Output of a DFT surrogate for possibly hypothetical materials (not simulated directly):

Formula & Theory & Remark & Predicted optical gap E_opt from Tauc extrapolation [eV] \\
\hline
amorphous 97Al2O3–3La2O3 (mol%) & ML-r2SCAN with HSE06's shift & a learned potential made the glass; this method failed a lab check & 6.05 \\
amorphous Si0.73Al0.27O0.932N0.622 & ML-r2SCAN with HSE06's shift & a learned potential made the glass; this method failed a lab check & 5.38 \\
amorphous 54B2O3–46Ta2O5 (mol%) & ML-r2SCAN with HSE06's shift & a learned potential made the glass; this method failed a lab check & 4.98 \\
amorphous 77Ga2O3–23BaO (mol%) & ML-r2SCAN with HSE06's shift & a learned potential made the glass; this method failed a lab check & 3.55 \\